Surrogate-model predictions for materials that may not exist

| Compound | Symmetry | Functional | Remark | Result |
|---|---|---|---|---|
| film of Si(100) (Fd-3m) on ZnS(0001)B (P6_3mc) | - | ML-r2SCAN+rVV10 with HSE06 band edges | - | VBO (Si − ZnS) 1.67 eV |
| Tl(0001) on SrF2(111) | - | ML-r2SCAN+rVV10 | this method failed a lab check | ideal work of separation 0.31 J/m² |
| Sm4O4Se3 | No. 38 | ML-r2SCAN meta-GGA | - | electron band mass 0.240 m_e |
| largely disordered BeTa on a-Al2O3 | - | ML-r2SCAN meta-GGA | a learned potential made the glass; this method failed a lab check | metal gate effective work function 3.82 eV |